Surrogate-model predictions

## Ce(001) on BaWO4(101) (scheelite structure)
ML-r²SCAN+rVV10 results
remark: this method failed a lab check: a work of adhesion's change between two substrates
reversible work per unit area to separate the interface into two free surfaces: 0.81 J/m2

## I41md NbAs(001) on Fd-3m Pd13Te3(100)
ML-r²SCAN+rVV10 results
work per unit area to separate the interface into two free surfaces: 3.7 J/m2